Estimated by a model fitted to DFT

| Crystal | Symmetry | Case | Method | Result |
|---|---|---|---|---|
| polar orthorhombic HfO2 | Pca21 | first-neighbour pair formed by the B-on-Hf substitution and an interstitial H atom | ML-estimated HSE06 | binding energy (positive if they attract) (B_Hf(-1) + H_i(+1) → B_Hf–H_i(0)) 1.37 eV |
| cubic GaP | - | Zr on Ga's site next to interstitial K | ML-HSE06 | binding energy for all-neutral constituents 0.75 eV |